Estimated by a model fitted to DFT

Q: What does ML-HSE06 give for a N atom occupying a Si site next to P at a C site in 4H-SiC?
A: The binding energy of the neutral pair is 2.72 eV.

Q: What does surrogate r2SCAN give for mobile interstitial Pt [+4] in ZrO2 (monoclinic)?
A: The hopping barrier for long-range diffusion is 3.46 eV.

Task: estimate the estimated HSE06 result for C substituting for N paired with an extra, interstitial Cl atom in cubic BN (remark: shallow levels aren't counted).
Answer: transition level above valence band (+1/0) 0.47 eV

Q: What does estimated HSE06 give for the Hf-on-Zr substitution paired with Li occupying one Hf site at nearest-neighbour distance in Hf0.5Zr0.5O2 in hafnia's polar orthorhombic form, with Hf and Zr in alternate (001) planes?
A: The complex binding energy, Hf_Zr(0) + Li_Hf(-3) → Hf_Zr–Li_Hf(-3) is 0.16 eV.